crystal, space group, system, method, remark, result
interface of Ba0.5Sr0.5Zr0.5Sn0.5O3 with Ba0.5Pb0.5Zr0.5Hf0.5O3 on a (001) Ba0.5Pb0.5Zr0.5Hf0.5O3 substrate, -, -, an ML model of a dielectric-dependent hybrid + spin-orbit coupling, this method failed a lab check, hole barrier from the first layer into the second -0.91 eV
interface of Al0.1875Ga0.8125As0.5625Sb0.4375 with In0.0625Al0.1875Ga0.75As0.875Sb0.125 on a (001) In0.75Al0.25P substrate, -, -, ML-HSE06 + spin-orbit coupling, this method failed a lab check, hole barrier from the first layer into the second 0.29 eV
a-B46N17Si37 (density 2.664 g/cm³), -, -, ML-r2SCAN+rVV10, a learned potential made the glass, Young's modulus 209 GPa
Ca4Nb8ZnGe2O22, P21, -, ML-r2SCAN, -, estimated band gap 1.09 eV
FeCoNiGa, "F-43m, No. 216", (110) face, ML-r2SCAN, -, adsorption energy of CO by r2SCAN -1.82 eV
Cu3VTe4, "P-43m, No. 215", Te_i defect, ML-HSE06, further charges may be stable, transition level above valence band (+1/0) 0.39 eV
amorphous Ta79Ba13Nb8 oxide, -, -, ML-r2SCAN+rVV10, a learned potential made the glass, density 7.07 g/cm³
Ba4Sb6O19, "I23, No. 197", Mo_Sb defect, ML-DD-RSH-CAM, further charges may be stable, transition level above valence band (+1/0) 2.06 eV
Mo3Lu gate electrode on ZrO2, -, -, ML-r2SCAN, a learned potential made the glass, unrelaxed work of separation 3.66 J/m²
NbN(100)/1L-phosphorene contact, -, -, ML-r2SCAN+rVV10, -, unrelaxed work of separation 1.57 J/m²
GaN channel with a Sm0.8Sc0.2O1.5 dielectric, -, -, ML-r2SCAN with hybrid band edges, a learned potential made the glass; this method failed a lab check; 4f levels left out, electron barrier 1.33 eV
Cu7Au6, "R-3m, No. 166", (0001) face, ML-RPBE, -, adsorption energy of S by RPBE -0.51 eV
β-Al0.25In0.25Ga1.5O3/β-In0.25Ga1.75O3 on β-Al0.25Ga1.75O3(−201), -, -, an ML model of a dielectric-dependent hybrid + spin-orbit coupling, this method failed a lab check, electron barrier from the first layer into the second -0.15 eV
Ca2C3, "Fdd2, No. 43", 300 K, ML-r2SCAN, -, isotopically pure lattice thermal conductivity 5.3 W/(m K)
LiAg2VO4, "Cc, No. 9", -, ML-HSE06, -, estimated band gap 2.96 eV
SiO2(110) (I-42d)/cubic ThO2(111) interface, -, -, ML-r2SCAN+rVV10, this method failed a lab check, work of separation 2.34 J/m²